Machine-learning estimates, not calculations

The 1NN complex of Na on the Si sublattice with one Na atom in an interstitial position in quartz (SiO2) (P3221) was studied in ML-estimated HSE06 (remark: shallow levels aren't counted), where its +2/+1 transition level relative to the CBM (downward) equals 7.35 eV.
C on Zn's site next to interstitial vanadium (V, which isn't a vacancy) in ZnTe (F-43m) was studied in surrogate HSE06 (remark: shallow levels aren't counted), where its (+/0) donor level below the conduction band equals 0.91 eV.
Within ML-estimated HSE06, the N_i defect as a nearest neighbour of O occupying one As site in zinc-blende AlAs (F-43m) (remark: shallow levels aren't counted) is found to have a transition level below conduction band (+1/0) of 2.01 eV.